Values estimated by a neural network for real and hypothetical materials (not simulated directly).

ML-r²SCAN predicts that Sc3Si5/AlN (10-10) has a γ_int of 1.39 J/m².
ML-r²SCAN predicts that V3Sn on c-BN(001) has a γ_int of 3.41 J/m².
ML-r²SCAN gives Sb/InAlP2 (001) a γ_int of 0.57 J/m².
ML-r²SCAN gives RhTe2 on AlN(10-10) a γ_int of 2.17 J/m².
ML-r²SCAN predicts that ZrPd3 on AlN(000-1) has a γ_int of 2.03 J/m².
ML-r²SCAN gives YIr on SiGe(110) a γ_int of -0.09 J/m².
ML-r²SCAN predicts that NbIr3/ZnTe (001) has a γ_int of 1.50 J/m².
ML-r²SCAN gives Pd3Sn/diamond (001) a γ_int of 4.73 J/m².
ML-r²SCAN predicts that Pd2B on 4H-SiC(0001) has a γ_int of 1.32 J/m².
ML-r²SCAN gives ScNiSi on Si(110) a γ_int of 0.84 J/m².
ML-r²SCAN gives Pd2As/Ge (110) a γ_int of 0.27 J/m².
ML-r²SCAN predicts that CoSi on ZnO(10-10) has a γ_int of 1.64 J/m².
ML-r²SCAN predicts that TiB2/ZnTe (001) has a γ_int of 2.27 J/m².
ML-r²SCAN predicts that HfSi2/GaAs (110) has a γ_int of 0.70 J/m².
ML-r²SCAN gives TiNi on Cd2SeTe(110) a γ_int of 0.32 J/m².
ML-r²SCAN predicts that NbB/AlAs (110) has a γ_int of 1.75 J/m².
ML-r²SCAN predicts that SrGe/InGaAs2 (001) has a γ_int of -0.51 J/m².
ML-r²SCAN gives Mo3P on Ga2AsP(110) a γ_int of 1.19 J/m².
ML-r²SCAN gives NbPd3/α-Ga2O3 (0001) a γ_int of 0.97 J/m².
ML-r²SCAN predicts that Ni2In3/GaAs (110) has a γ_int of 0.93 J/m².
ML-r²SCAN gives YRh/AlN (0001) a γ_int of 1.59 J/m².
ML-r²SCAN predicts that Cr/ZnO (0001) has a γ_int of 0.16 J/m².
ML-r²SCAN gives PdSn3 on Si(110), with segregated Sb a γ_int of 0.68 J/m².
ML-r²SCAN gives Sc5Si3 on ZnO(10-10) a γ_int of -3.68 J/m².